Estimates from a network trained on simulations for known or invented materials (not simulated directly)

Ca2 Cu2 Sn1 (Immm, no. 71), (114)-oriented surface by ML-DFT (r2SCAN) -> E$_{vac}$ − E$_{F}$ 3.33 eV
O12 Pt1 Sc6 (R$\bar{3}$, no. 148), (2$\bar{1}$$\bar{1}$3)-oriented surface by ML-DFT (r2SCAN) -> E$_{vac}$ − E$_{F}$ 6.25 eV
Y3IrO (Cmcm), (130) surface by ML-DFT (r2SCAN) -> E$_{vac}$ − E$_{F}$ 3.20 eV
C2 Ca2 W1 (Pnma, no. 62), (011)-oriented surface by ML-DFT-PBEsol -> E$_{vac}$ − E$_{F}$ 2.14 eV
In3 Mg7 Pd2 Sc1 Si1 (I4mm, no. 107), (001)-oriented surface by ML-DFT (r2SCAN) -> E$_{vac}$ − E$_{F}$ 3.69 eV
Ag8 Ga1 In2 (C2/m, no. 12), (31$\bar{1}$)-oriented surface by ML-DFT (r2SCAN) -> E$_{vac}$ − E$_{F}$ 4.36 eV
Ca1 Li8 Zn4 (I4/mmm, no. 139), (101)-oriented surface by ML-rev-vdW-DF2 -> E$_{vac}$ − E$_{F}$ 3.05 eV
Al1 Ga2 Pt1 (Fm$\bar{3}$m, no. 225), (110)-oriented surface by ML-DFT (r2SCAN) -> E$_{vac}$ − E$_{F}$ 4.44 eV
In2 Li1 Ta1 (P4/mmm, no. 123), (001)-oriented surface by ML-DFT-PBEsol -> E$_{vac}$ − E$_{F}$ 3.31 eV
Cs2 Y1 (P6$_{3}$/mmc, no. 194), (10$\bar{1}$1)-oriented surface by ML-r²SCAN+rVV10 -> E$_{vac}$ − E$_{F}$ 2.09 eV
B6 Sc4 Sn3 Ti2 Zr6 (Amm2, no. 38), (111)-oriented surface by ML-DFT (r2SCAN) -> E$_{vac}$ − E$_{F}$ 3.72 eV
Au7 Sc1 Ti6 (R$\bar{3}$, no. 148), (11$\bar{2}$0)-oriented surface by ML-DFT (r2SCAN) -> E$_{vac}$ − E$_{F}$ 4.07 eV